1. AuZn(110) contact on BP(110): ML-r²SCAN+rVV10 with HSE06 band edges (remark: this method failed a lab check) ΦBn 1.34 eV
2. Hf2Ge(211) contact on LaSeF(10-12), coincidence cell 2: ML-r²SCAN+rVV10 with HSE06 band edges (remark: this method failed a lab check) ΦBn 0.03 eV
3. LaPt2(110) contact on CuInTe2(110): ML-r²SCAN+rVV10 with HSE06 band edges (remark: this method failed a lab check) ΦBn 0.31 eV
4. Au(111) contact on CoSb3(110): ML-r²SCAN+rVV10 with HSE06 band edges (remark: this method failed a lab check) ΦBn 0.70 eV